Throughout this document, values are a machine-learned model's estimates of what the named functional would produce, not calculations or measurements. Some random noise has been added.

In the ML-HSE06 description of a defect pair in Si2N2O (Cmc21) with H on the O sublattice next to an interstitial Cl atom, the neutral-pair binding energy is 2.4 eV.
The ML-HSE06 value of the pair binding energy (energy of the isolated neutral defects minus that of the neutral pair) for one Ru atom in place of a host Ga atom directly beside the O interstitial in GaSb (F-43m) is 0.8 eV.
The ML-HSE06 defect binding energy (pair and separate parts all uncharged, positive means bound) for one Cr atom in place of a host La atom with Cl occupying one O site as its nearest neighbour in hexagonal La2O3 is 0.5 eV.
We consider zinc-blende CdTe containing Co at an interstitial site and B occupying one Cd site as nearest neighbours, for which the ML-HSE06 pair dissociation energy (energy needed to split the neutral pair into isolated neutral defects) is about 1.9 eV.
Based on ML-HSE06, the binding energy (cost of moving the two defects far apart, all species neutral) for a single F interstitial and Mn at an interstitial site on neighbouring sites in bulk hexagonal BN is estimated at about 3.69 eV.
If you need the binding energy (drop in energy from two distant neutral defects to one neutral pair) for Pd occupying one Ca site and the V_F defect in adjacent positions in the CaF2 (Fm-3m) lattice, ML-HSE06 gives 0.8 eV.
ML-HSE06 | a pair of adjacent defects in BN (P63/mmc) comprising a single Sn atom replacing B and interstitial Ti | pair binding strength (energy by which the neutral pair lies below its separate neutral constituents) | about 2.63 eV
Evaluating the defect-defect binding energy for hafnon, HfSiO4 containing the O_i defect and a single Sc atom replacing Hf as nearest neighbours (remark: all defects neutral) with ML-HSE06 gives about 0.8 eV.
Within ML-HSE06, the pair binding strength (energy by which the neutral pair lies below its separate neutral constituents) for the first-neighbour pair formed by a single C interstitial and an extra Fe atom between lattice sites in zinc-blende GaAs comes to 2.9 eV.
The ML-HSE06 functional places the defect-defect binding energy for H at an interstitial site as a nearest neighbour of Si occupying one F site in CaF2 (Fm-3m) (remark: all defects neutral) at 5.1 eV.
Based on ML-HSE06, the defect binding energy (pair and separate parts all uncharged, positive means bound) for the 1NN complex of an extra W atom between lattice sites with Pd substituting for Al in wurtzite AlN is estimated at about 4.2 eV.
Checked the ML-HSE06 neutral-state binding energy for the nearest-neighbour pair of Bi substituting for O and interstitial N in hexagonal La2O3 and got 1.14 eV.
For α-Al2O3 with the Ta interstitial sitting right next to an extra Au atom between lattice sites, the pair dissociation energy (energy needed to split the neutral pair into isolated neutral defects) expected from ML-HSE06 is about 3.49 eV.
Estimated pair stabilization energy (energy saved by combining two neutral defects into a neutral complex) for Sr at a site normally held by Hf adjacent to an interstitial Nb atom in monoclinic HfO2 (ML-HSE06): 6.3 eV.
The association energy (energy released on pairing, with all species neutral) that ML-HSE06 assigns to a pair of adjacent defects in bulk hexagonal BN comprising Zn at an interstitial site and As occupying one B site is about 3.12 eV.
